Estimates, from a fitted model

The ML-estimated bandgap of ErBrO (P4/nmm, tetragonal) (room temperature) is 5.48 electron volts.

The ML-estimated bandgap of Zn₀.₀₅Ca₀.₉₅AsLiO₄ (Pnma, orthorhombic) (room temperature) is 4.81 electron volts.

The ML-estimated elastic stiffness constant C11 of TeC (room temperature) is 56 GPa.

The ML-estimated heat conductivity of Ag₉LiSe₅ (room temperature) is 0.25 W/(m K).

The ML-estimated electronic permittivity of Al₀.₃₈In₀.₆₂N (room temperature) is 5.4.

The ML-estimated highest phonon frequency of PbMn₃Li₂O₈ (room temperature) is 660 cm⁻¹.

The ML-estimated volume per atom of PbNd₃O (room temperature) is 24 Å^3.

The ML-estimated static dielectric constant of MgEu₂S₄ (room temperature) is 11.5.